formula & symmetry & case & method & surface formation energy [J m-2] \\
\hline
Mn5Al2Si3 (manganese aluminum silicide) & P4/nmm & (103) face & ML-r²SCAN & 1.62 \\
Rb2MnF4 (rubidium manganese fluoride) & P21/m & (10-2) face & ML-r²SCAN+rVV10 & 0.34 \\
Ba-Au-Mg compound BaAu4Mg6 & P-6m2 & (30-31) face & ML-r²SCAN & 0.83 \\
Sm-Zn-Cu compound Sm2Zn5Cu5 & P21/m & (121) face & ML-r²SCAN & 1.34 \\
Ga3Ge (gallium germanide) & I4/mmm & (211) face & ML-r²SCAN & 0.39 \\
SrMg4O5 (strontium magnesium oxide) & C2/m & (010) face & ML-r²SCAN & 0.87 \\
Sc7Se3S5 & R3m & (0001) face & ML-r²SCAN+rVV10 & 0.79 \\
Ti6NbSnO (titanium niobium tin oxide) & Pmn21 & (010) face & ML-r²SCAN & 1.91 \\
ordered BaTe0.75S0.25 & R3m & (01-15) face & ML-r²SCAN+rVV10 & 0.46 \\
LiMgSb (lithium magnesium antimonide) & P63/mmc & (11-24) face & ML-r²SCAN & 0.50 \\
Hf5Mg4In4Co4Pd5 & P4/mmm & (112) face & ML-r²SCAN & 1.62 \\
La-Cd-Tl compound La6CdTl5 & Cmmm & (100) face & ML-r²SCAN & 0.81 \\